Estimates for ideal, clean interfaces

1. orthorhombic PdGe(101)/cubic Na2Se(111): ML-predicted r²SCAN+rVV10 (remark: this method failed a lab check: work of separation) work of separation 0.52 J/m²
2. fcc Ni(111)/orthorhombic SrN6(011): ML-predicted r²SCAN+rVV10 (remark: this method failed a lab check: work of separation) work of separation 0.68 J/m²
3. P4132 Nb3Al2C(100) on I4/mmm CaO2(001): ML-predicted r²SCAN+rVV10 (remark: this method failed a lab check: work of separation) work of separation 7.82 J/m²
4. cubic TaC(100)/SiC(100) [F-43m]: ML-predicted r²SCAN+rVV10 (remark: this method failed a lab check: work of separation) work of separation 3.52 J/m²
5. Pnma Co2Si(001) on I4/m Ti5Te4(110): ML-predicted r²SCAN+rVV10 work of separation 1.74 J/m²
6. Ga(010) on Li2CO3(001) (zabuyelite structure): ML-predicted r²SCAN+rVV10 (remark: this method failed a lab check: a work of adhesion's change between two substrates) work of separation 0.28 J/m²
7. C15 YRh2(100)/tetragonal TiGa3(112): ML-predicted r²SCAN+rVV10 work of separation 3.55 J/m²
8. hexagonal Zn(0001)/cubic Mo3Ge(111): ML-predicted r²SCAN+rVV10 work of separation 3.22 J/m²
9. stannite Ag2ZnSnS4(001)/orthorhombic CaZrO3(100): ML-predicted r²SCAN+rVV10 work of separation 0.56 J/m²
10. cubic AlP(111)B/InSe(0001) [P6_3/mmc]: ML-predicted r²SCAN+rVV10 work of separation 0.26 J/m²
11. orthorhombic Cu3Sn(001)/antifluorite Li2O(111): ML-predicted r²SCAN+rVV10 (remark: this method failed a lab check: work of separation) work of separation 0.61 J/m²
12. rhombohedral RbDyO2(10-14)/tetragonal Ba3SiO5(112): ML-predicted r²SCAN+rVV10 work of separation 0.69 J/m²
13. P63mc Ru7B3(0001) on R-3m KSmS2(0001): ML-predicted r²SCAN+rVV10 (remark: this method failed a lab check: work of separation) work of separation 0.62 J/m²
14. Pnma Ir3Si4(100) on R-3 CaSnO3(01-12): ML-predicted r²SCAN+rVV10 (remark: this method failed a lab check: work of separation) work of separation 2.36 J/m²
15. tetragonal TeO2(101)/trirutile MgSb2O6(001): ML-predicted r²SCAN+rVV10 work of separation 1.23 J/m²
16. I4/mcm Hf2Si(101) on Pm-3m LiTl(100): ML-predicted r²SCAN+rVV10 work of separation 2.12 J/m²